At the ML-HSE level, BiCu12O16Ti3 (No. 191) shows a predicted band gap of 0.00 eV.
At the ML-HSE level, CCa4Ge (No. 166) shows a predicted band gap of 0.63 eV.